Surrogate-model predictions for real and hypothetical materials.

[ML-r2SCAN+U] Nb4Fe2O13 (space group Cc): modulus of rigidity (G) = 61 GPa
[ML-r2SCAN+rVV10 with HSE06 band edges] Mo (111)/ML antimonene (remark: this method failed a lab check): n-type SBH = 1.03 eV
[ML-r2SCAN+rVV10] PrCuS2 (001) [P2_1/c] deposited on LaRh2 (100) [Fd-3m] (remark: this method failed a lab check): interface separation energy = 2.35 J m⁻²
[ML-r2SCAN+rVV10] TiN (001)/SnO2 (101) (rutile structure) (remark: this method failed a lab check): work of interfacial separation per unit area = 2.23 J m⁻²
[ML-HSE06, on the structure from r2SCAN] RaSb2O6 (space group P-31m): electronic contribution to the relative permittivity at the HSE06 level = 3.14
[ML-r²SCAN] amorphous SiTaAlOxNy (Si:Ta:Al = 63:22:15, O:N = 81:19) (remark: a learned potential made the glass): ΔE_form = -2.51 eV atom⁻¹
[ML-r²SCAN] SrIn2B2O7 (space group Cmcm), (1 1 0) slab: surface energy γ = 0.93 J m⁻²
[ML-RPBE] SrMg2Hf2O7 (space group I4/mmm), (1 0 1) slab: RPBE-calculated hydrogen adsorption energy ΔE_H* = 0.74 eV
[ML-r2SCAN+rVV10] NaScSe2 (space group R-3m), (0001) slab, from the bulk band edges: IP = 2.76 eV
[ML-r2SCAN+rVV10] P63/mmc Cr2AlC(0001) on Pm-3m ZrRu(110), fit 2 (remark: this method failed a lab check): interface separation energy = 4.89 J m⁻²
[ML-HSE06 on a learned potential's paths] sodium indate (NaInO2) (space group R-3m), Na_i diffusion, ion charge: 1, path: the easiest: activation barrier for hopping = 0.31 eV
[ML-HSE06] C6H15BrN3NaO3 (space group P31c): estimated VBM–CBM gap = 5.92 eV
[ML-r2SCAN, quasi-harmonic to first order] Cu3Nb3Mo4B20 (space group I-4m2): average linear CTE at room temperature (r2SCAN) = 6.2 ppm/K
[ML-r2SCAN+U] PbTcO4 (space group I-4), (100) surface: surface energy γ = 0.17 J m⁻²
[ML-HSE06] Na2InAlSe4 (space group I-42m): estimated VBM–CBM gap = 2.63 eV
[ML-r2SCAN+rVV10 with HSE06 band edges] MgIn2S4 (100) [Fd-3m]/GeSe (100) [Pnma] heterostructure: band offset VBM(MgIn2S4) − VBM(GeSe) = -2.19 eV